compound	functional	remark	effective work function [eV]
W3V/a-SiO2 stack	ML-r²SCAN	a learned potential made the glass; this method failed a lab check	4.10
ScMo/a-HfO2 stack	ML-r²SCAN	a learned potential made the glass; this method failed a lab check	3.35
crystalline OsZrC2/a-HfSiO4 stack	ML-r²SCAN	a learned potential made the glass; this method failed a lab check	4.45
crystalline TaVN2 on amorphous ZrO2	ML-r²SCAN	a learned potential made the glass; this method failed a lab check	3.65
WZn/a-SiO2 stack	ML-r²SCAN	a learned potential made the glass; this method failed a lab check	4.01
Y3Pd on amorphous Al2O3	ML-r²SCAN	a learned potential made the glass; this method failed a lab check	3.40
Mg3Fe/a-HfSiO4 stack, with 4.5 O/nm² at the interface	ML-r²SCAN	a learned potential made the glass; this method failed a lab check	3.74
NiNb/a-ZrO2 stack	ML-r²SCAN	a learned potential made the glass; this method failed a lab check	4.01
crystalline NiRu/a-SiO2 stack	ML-r²SCAN	a learned potential made the glass; this method failed a lab check	4.64
CdHf on amorphous ZrO2 with 4.5 O/nm² between them	ML-r²SCAN	a learned potential made the glass; this method failed a lab check	3.62
SrZr/a-HfO2 stack	ML-r²SCAN	a learned potential made the glass; this method failed a lab check	3.25
NbV/a-Al2O3 stack, with 4.5 O/nm² at the interface	ML-r²SCAN	a learned potential made the glass; this method failed a lab check	4.03
Cd/a-HfO2 stack, with 2 O/nm² at the interface	ML-r²SCAN	a learned potential made the glass; this method failed a lab check	4.56
crystalline W3CdN4 on amorphous HfO2 with 2 O/nm² between them	ML-r²SCAN	a learned potential made the glass; this method failed a lab check	4.67
Nb3Pt/a-HfO2 stack, with 2 O/nm² at the interface	ML-r²SCAN	a learned potential made the glass; this method failed a lab check	3.95
crystalline HfC on amorphous Al2O3 with 4.5 O/nm² between them	ML-r²SCAN	a learned potential made the glass; this method failed a lab check	3.65
ZrSc/a-HfO2 stack	ML-r²SCAN	a learned potential made the glass; this method failed a lab check	3.39
Zr3Au on amorphous HfO2	ML-r²SCAN	a learned potential made the glass; this method failed a lab check	3.52
crystalline CrSrC2/a-HfO2 stack, with 4.5 O/nm² at the interface	ML-r²SCAN	a learned potential made the glass; this method failed a lab check	3.62
crystalline HfAlN2 on amorphous ZrO2 with 7 O/nm² between them	ML-r²SCAN	a learned potential made the glass; this method failed a lab check	4.20
crystalline PdRu/a-HfO2 stack	ML-r²SCAN	a learned potential made the glass; this method failed a lab check	4.81
crystalline NbPt/a-ZrO2 stack	ML-r²SCAN	a learned potential made the glass; this method failed a lab check	4.08
crystalline W3BaN4/a-ZrO2 stack	ML-r²SCAN	a learned potential made the glass; this method failed a lab check	3.68
CoRu/a-ZrO2 stack, with 7 O/nm² at the interface	ML-r²SCAN	a learned potential made the glass; this method failed a lab check	5.25
Ca3Ta/a-SiO2 stack	ML-r²SCAN	a learned potential made the glass; this method failed a lab check	2.98
largely disordered AuHf/a-ZrO2 stack, with 7 O/nm² at the interface	ML-r²SCAN	a learned potential made the glass; this method failed a lab check	3.71
Pt3Sr on amorphous Al2O3	ML-r²SCAN	a learned potential made the glass; this method failed a lab check	3.78
Ir3Y/a-ZrO2 stack, with 7 O/nm² at the interface	ML-r²SCAN	a learned potential made the glass; this method failed a lab check	4.60
largely disordered Al3Ir/a-HfSiO4 stack	ML-r²SCAN	a learned potential made the glass; this method failed a lab check	3.94
IrMn/a-Al2O3 stack	ML-r²SCAN	a learned potential made the glass; this method failed a lab check	4.70
MgHf/a-SiO2 stack	ML-r²SCAN	a learned potential made the glass; this method failed a lab check	3.35
crystalline Mo3YN4 on amorphous HfSiO4	ML-r²SCAN	a learned potential made the glass; this method failed a lab check	3.89